Machine-learning estimates, not calculations

At the ML-estimated DFT-HSE06 level, the V(S)-Al(Mo) complex in 2H-MoS2 shows an E_b for Al(Mo)⁻ + V(S)⁰ → (Al(Mo)–V(S))⁻ (> 0 is attractive) of 0.51 eV.
At the ML-estimated DFT-HSE06 level, Si on Al's site next to Si on O's site in theta-Al2O3 in C2/m (remark: shallow levels aren't counted) shows a (-/0) charge transition level below the CBM of 2.16 eV.
At the estimated DFT-HSE06 level, the O(Ge)-Mn(Ge) complex in Ge (remark: shallow levels aren't counted) shows a (0/+) charge transition level below the CBM of 0.36 eV.
According to surrogate DFT-HSE06, the Zn(Si)-F(O) complex in low quartz (SiO2) has an E_b for neutral defects (> 0 is attractive) of 6.48 eV.
According to ML-DFT-HSE06, P on Be's site next to a vacancy of O in wurtzite BeO in P63mc (remark: shallow levels aren't counted) has a (+/3+) charge transition level below the CBM of 6.41 eV.
According to surrogate DFT-HSE06, the K(i)-K(i) complex in monoclinic HfO2 has an E_b for E_F = E_v + E_g/2 (> 0 is attractive) of -0.12 eV.
At the surrogate DFT-HSE06 level, C on O's site next to Te on O's site in α-quartz GeO2 in P3121 shows an E_b for E_F = E_v + E_g/2 (> 0 is attractive) of 1.51 eV.
At the ML-predicted DFT-HSE06 level, the N(C)-Be(C) complex in 4H-SiC shows an E_b for Be(C)⁻ + N(C)⁺ → (Be(C)–N(C))⁰ (> 0 is attractive) of 0.8 eV.
At the surrogate DFT-HSE06 level, the C(i)-N(O) complex in monoclinic ordered Hf0.5Zr0.5O2 in Pc (an ordered alloy) (remark: shallow levels aren't counted) shows a (+/3+) charge transition level above the VBM of 3.34 eV.
At the ML-estimated DFT-HSE06 level, the Zn(i)-Y(Zn) complex in ZnO shows an E_b for n-type limit, E_F = E_c (> 0 is attractive) of -0.24 eV.
At the surrogate DFT-HSE06 level, the Na(i)-H(i) complex in Si (remark: shallow levels aren't counted) shows a (0/2+) charge transition level above the VBM of 0.14 eV.
At the ML-predicted DFT-HSE06 level, the V(N)-Sn(Si) complex in beta-Si3N4 in P63/m (remark: shallow levels aren't counted) shows a (3-/-) charge transition level above the VBM of 4.58 eV.
At the ML-DFT-HSE06 level, Sc on Al's site next to interstitial Cl in wurtzite AlN in P63mc shows an E_b for n-type limit, E_F = E_c (> 0 is attractive) of 0.69 eV.
According to ML-estimated DFT-HSE06, the W(Hf)-In(Si) complex in zircon-type HfSiO4 (remark: shallow levels aren't counted) has a (0/+) charge transition level above the VBM of 3.36 eV.
At the surrogate DFT-r2SCAN level, tungsten interstitial migration in rhombohedral LiTaO3 in R3c (rhombohedral, q = +3) shows a migration barrier of 2.41 eV.
At the estimated DFT-HSE06 level, the Fe(i)-Ge(Zr) complex in monoclinic ZrO2 in P21/c (remark: shallow levels aren't counted) shows a (-/+) charge transition level above the VBM of 3.47 eV.
At the ML-estimated DFT-HSE06 level, the Ti(In)-Li(In) complex in bixbyite In2O3 in Ia-3 shows an E_b for Li(In)⁰ + Ti(In)⁺ → (Li(In)–Ti(In))⁺ (> 0 is attractive) of 0.35 eV.
At the estimated DFT-HSE06 level, the O(i)-Ca(Cd) complex in CdTe shows an E_b for Ca(Cd)⁰ + O(i)⁺ → (Ca(Cd)–O(i))⁺ (> 0 is attractive) of 0.29 eV.
According to ML-estimated DFT-HSE06, the Cu(i)-S(N) complex in c-BN has an E_b for n-type limit, E_F = E_c (> 0 is attractive) of 1.45 eV.
At the surrogate DFT-HSE06 level, F on O's site next to Sr on Si's site in Si2N2O in Cmc21 (remark: shallow levels aren't counted) shows a (+/2+) charge transition level above the VBM of 0.13 eV.
At the surrogate DFT-HSE06 level, the Mg(Sn)-Ca(Sn) complex in rutile SnO2 shows an E_b for Ca(Sn)⁰ + Mg(Sn)⁰ → (Ca(Sn)–Mg(Sn))⁰ (> 0 is attractive) of 1.79 eV.
At the ML-estimated DFT-HSE06 level, silver interstitial migration in tetragonal ZrSiO4 in I41/amd (zircon-type, q = 0) shows a migration barrier of 0.07 eV.
According to surrogate DFT-HSE06, the Li(i)-F(N) complex in GaN (remark: shallow levels aren't counted) has a (+/3+) charge transition level above the VBM of 1.96 eV.
At the estimated DFT-HSE06 level, the Te(P)-As(Ga) complex in GaP (remark: shallow levels aren't counted) shows a (+/2+) charge transition level above the VBM of 0.35 eV.